## Ga4CuNi2Ba in R-3m, No. 166
ML-r²SCAN results
plasma energy: 4.83 eV

## Mo5Rh6Zr in Cmmm, No. 65
ML-r²SCAN results
plasma energy: 5.47 eV

## In2RuCo in P4/mmm, No. 123
ML-r²SCAN results
plasma energy: 3.55 eV

## YHf2ScTi4Rh2 in P-42m
ML-r²SCAN results
plasma energy: 2.45 eV

## ScIrZnGa in F-43m
ML-r²SCAN results
plasma energy: 5.36 eV

## GaRhLa3 in P2/c, No. 13
ML-r²SCAN results
plasma energy: 2.13 eV

## Ti6InCuSn2Sb4 in Cmmm
ML-r²SCAN results
plasma energy: 2.45 eV

## RbAuIn2 in Cmcm
ML-r²SCAN+rVV10 results
plasma energy: 3.94 eV

## Ir5Fe2VNb2 in Pmm2, No. 25
ML-r²SCAN results
plasma energy: 3.30 eV

## Pt2Ru3Co3Fe3 in Imm2, No. 44
ML-r²SCAN results
plasma energy: 3.50 eV

## Ga3AgBa2 in Fmmm, No. 69
ML-r²SCAN results
plasma energy: 2.97 eV

## AlNbGa2 in P4/mmm, No. 123
ML-r²SCAN results
plasma energy: 4.65 eV

## Ag2IrY in Cmcm, No. 63
ML-r²SCAN results
plasma energy: 3.81 eV

## Ti2P2ZnSb in I-42d, No. 122
ML-r²SCAN results
plasma energy: 2.69 eV

## Ag2RhY8 in C2/m, No. 12
ML-r²SCAN results
plasma energy: 1.82 eV

## TiLa3N in Pnma, No. 62
ML-r²SCAN results
plasma energy: 1.93 eV

## AuCuF4 in I4/mcm, No. 140
ML-r²SCAN results
plasma energy: 0.98 eV

## AgPt2Fe in P4/mmm, No. 123
ML-r²SCAN results
plasma energy: 6.05 eV

## Au2Al2SrBa2 in Immm, No. 71
ML-r²SCAN results
plasma energy: 2.96 eV

## Cu3Pt5 in R-3m, No. 166
ML-r²SCAN results
plasma energy: 6.46 eV

## Y8Sn5As2Au2C3 in Cmmm, No. 65
ML-r²SCAN results
plasma energy: 2.70 eV

## Rh6Ru3Ni26InSm2 in Pc, No. 7
ML-r²SCAN results
plasma energy: 2.60 eV

## Al4Mo3VTi8 in F-43m, No. 216
ML-r²SCAN results
plasma energy: 1.91 eV

## Cu3Fe in P-4
ML-r²SCAN results
plasma energy: 3.92 eV

## Au3Pd2Y3 in P4/mmm, No. 123
ML-r²SCAN+rVV10 results
plasma energy: 4.67 eV

## Sc7LiO5 in Cmcm, No. 63
ML-r²SCAN results
plasma energy: 2.49 eV

## Ni3SbSe2SO in Pmma, No. 51
ML-r²SCAN results
plasma energy: 2.05 eV

## Sc3PtZr2 in Pmm2, No. 25
ML-r²SCAN results
plasma energy: 2.91 eV

## AlCoAc in C2/m, No. 12
ML-r²SCAN results
plasma energy: 2.63 eV

## Al8GaCu4La in P4mm, No. 99
ML-r²SCAN results
plasma energy: 4.54 eV

## ZnNi2La5 in I4/mcm, No. 140
ML-r²SCAN results
plasma energy: 2.32 eV

## BaPt2Ga in Pnma
ML-r²SCAN results
plasma energy: 3.08 eV